Estimates, from a fitted model

For each compound: ML-estimated band gap [eV]; ML-estimated shear modulus μ [GPa]; ML-estimated Debye θ [K]; ML-estimated energy of formation [eV/atom]
Tl0.9Gd0.8Ge0.1Se2: 1.56, 19, 165, -1.33
CsAs0.2Sb0.8Te2: 0.55, 9, 124, -0.58
Li2CdSiSe4: 2.82, 16, 235, -0.97
K0.8Rb0.2TbSe4: 1.70, 18, 208, -1.32
orthorhombic K1.2Rb0.8Ni3S4 (No. 70): 1.15, 13, 219, -0.82
Sc7CsS11: 1.87, 35, 357, -2.16
rhombohedral InLaSr3S6 (No. 167): 2.89, 28, 267, -2.06
PbAs2P4: 0.85, 21, 235, -0.04
Sn3La2BaO10: 3.90, 78, 469, -2.79
Cd2.55Mg0.45As2: 0.37, 22, 198, -0.25
LuNdFe2O6: 1.89, 80, 462, -2.82
monoclinic CaZnTe2O6 (No. 14): 3.96, 25, 292, -1.79
cubic In0.06Ga0.94N (No. 216): 2.96, 110, 603, -0.66
ZnMgTeH (P4/nmm): 2.54, 20, 235, -0.49
F10Sn3: 4.63, 19, 250, -2.50
Ga0.02SeGe0.98: 1.17, 19, 221, -0.28
BiK2LiCl6: 3.33, 10, 192, -1.70
Si0.9Sn0.1: 0.88, 55, 500, -0.01
MoCdSr2O6: 2.71, 49, 378, -2.49
As9Na16SbSn4: 0.90, 15, 238, -0.49
Ba3La2.7Y0.3Cu6O14: 1.67, 63, 391, -2.21
EuP2FeO8: 2.31, 50, 459, -2.69
Zn6S5F2: 2.89, 31, 320, -1.32
SnBi2Rb4Cl12: 2.57, 7.6, 154, -1.58